Estimated by a model fitted to DFT

When the Rb2PtS2(001) (Immm)/Mg2Sn(110) (Fm-3m) interface is calculated with estimated r2SCAN+rVV10, the work of separation is 0.25 J/m².
When Im-3m Mo(100) on Pmmn TaNi3(010) is calculated with estimated r2SCAN+rVV10, the work of separation is 4.87 J/m².
When the Pb(110) (Fm-3m)/NaBr(100) (Fm-3m) interface is calculated with estimated r2SCAN+rVV10 (remark: this method failed a lab check: work of separation), the work of separation is 0.25 J/m².
When the NbGa3(001) (I4/mmm)/MoS2(0001) (R3m) interface is calculated with estimated r2SCAN+rVV10 (remark: this method failed a lab check: work of separation), the work of separation is 0.83 J/m².
We ran estimated r2SCAN+rVV10 on the HfIr3(110) (Pm-3m)/SrAg5(10-10) (P6/mmm) interface and found that its work of separation is 2.9 J/m².
We ran estimated r2SCAN+rVV10 on I4/mcm Ni2B(110) on Immm Li2PdO2(001) (remark: this method failed a lab check: work of separation) and found that its work of separation is 1.72 J/m².
We ran estimated r2SCAN+rVV10 on the ZrTe(10-10) (P-6m2)/W(110) (Im-3m) interface and found that its work of separation is 1.83 J/m².
We ran estimated r2SCAN+rVV10 on P6/mmm ThIr5(0001) on Pm-3m NbRh3(100) and found that its work of separation is 5.72 J/m².
When P4/nmm LaOF(100) on Pnma YScO3(001) is calculated with estimated r2SCAN+rVV10, the work of separation is 1.54 J/m².
When the CoGa3(001) (P4_2/mnm)/SrMg(110) (Pm-3m) interface is calculated with estimated r2SCAN+rVV10, the work of separation is 2.09 J/m².
When the Au(111)/WO2(111) interface is calculated with estimated r2SCAN+rVV10 (remark: this method has passed no lab check, and failed one on pairs that react), the work of separation is 1.34 J/m².
We ran estimated r2SCAN+rVV10 on the BaAgSb(0001) (P6_3/mmc)/Al2O3(0001) (R-3c) interface and found that its work of separation is 1.35 J/m².
We ran estimated r2SCAN+rVV10 on the Pd4S(001) (P-42_1c)/Ni2Ge(100) (Pnma) interface and found that its work of separation is 3.52 J/m².
When F-43m GaSb(110) on F-43m LiAlSi(110) is calculated with estimated r2SCAN+rVV10, the work of separation is 1.68 J/m².
We ran estimated r2SCAN+rVV10 on the AuSn(0001) (P6_3/mmc)/PmPo(100) (Fm-3m) interface and found that its work of separation is 1.44 J/m².
We ran estimated r2SCAN+rVV10 on the TiW(111) (Fd-3m) [bcc (111)]/NiAl(110) (Pm-3m) interface and found that its work of separation is 3.81 J/m².